# Surrogate-model predictions for real and hypothetical materials

- a-Al2O3–CaO (35.1 mol% Al2O3, 64.9 mol% CaO): ML-r2SCAN+rVV10 (remark: a learned potential made the glass) density ρ 2.93 g/cm^3
- amorphous Al81Ti19 oxide: ML-r2SCAN+rVV10 (remark: a learned potential made the glass) density ρ 3.35 g/cm^3
- amorphous B51Y42Si7: ML-r²SCAN (remark: a learned potential made the glass) density ρ 4.28 g/cm^3
- a-Ga25Te47S28 (at.%): ML-r2SCAN+rVV10 (remark: a learned potential made the glass) density ρ 4.73 g/cm^3
- amorphous Ti25Se47W28: ML-r2SCAN+rVV10 (remark: a learned potential made the glass) density ρ 8.06 g/cm^3
- amorphous La27As44P5Ba24: ML-r2SCAN+rVV10 (remark: a learned potential made the glass) density ρ 5.47 g/cm^3
- a-Ti37Zr10B53 (at.%): ML-r²SCAN (remark: a learned potential made the glass) density ρ 4.89 g/cm^3
- a-Si0.78Mg0.22O0.25N1.02: ML-r2SCAN+rVV10 (remark: a learned potential made the glass) density ρ 2.95 g/cm^3
- amorphous Co42Fe34Si24: ML-r²SCAN (remark: a learned potential made the glass) density ρ 7.39 g/cm^3
- amorphous Ti70La30 oxide: ML-r2SCAN+rVV10 (remark: a learned potential made the glass) density ρ 4.80 g/cm^3
- a-Hf83Al6Cu5Te6 (at.%): ML-r²SCAN (remark: a learned potential made the glass) density ρ 12.90 g/cm^3
- a-Ge0.79Y0.21O0.95N0.63: ML-r2SCAN+rVV10 (remark: a learned potential made the glass) density ρ 4.85 g/cm^3